formula	theory	remark	formation energy E_f [eV per atom]
glassy Sn₈Ge₂₅Sb₁₈Se₄₉ (at.%)	ML-r2SCAN+rVV10	a learned potential made the glass	-0.15
melt-quenched amorphous Cu₅₁Mo₄₉ (at.%)	ML-r2SCAN	a learned potential made the glass	0.31
glassy (SiO₂)₀.₄₇₃(Al₂O₃)₀.₁₈₃(ZrO₂)₀.₂₇₂(TiO₂)₀.₀₇₁	ML-r2SCAN+rVV10	a learned potential made the glass	-3.19
glassy Ag₂₁Ge₂₇Te₅₂ (at.%)	ML-r2SCAN+rVV10	a learned potential made the glass	0.03
amorphous Mo78B11Ti11	ML-r2SCAN	a learned potential made the glass	0.16
glassy Nb₀.₅₂Si₀.₄₄Hf₀.₀₄O₁.₄₈N₀.₅₂	ML-r2SCAN+rVV10	a learned potential made the glass	-2.41
melt-quenched amorphous Co₈₂Hf₄P₁₄ (at.%)	ML-r2SCAN	a learned potential made the glass	-0.08
melt-quenched amorphous Fe₇₃Co₁₈B₉ (at.%)	ML-r2SCAN	a learned potential made the glass	0.07
glassy (SnO₂)₀.₅₄₃(P₂O₅)₀.₁₅₆(MgO)₀.₃₀₁	ML-r2SCAN+rVV10	a learned potential made the glass	-2.24
amorphous Hf45Zr39Si16 oxynitride with 29% N	ML-r2SCAN+rVV10	a learned potential made the glass	-2.96
glassy Al₁₈Ge₄Te₆₉Se₉ (at.%)	ML-r2SCAN+rVV10	a learned potential made the glass	-0.16
glassy (In₂O₃)₀.₄₈₆(P₂O₅)₀.₃₁₅(ZnO)₀.₁₉₈	ML-r2SCAN+rVV10	a learned potential made the glass	-2.12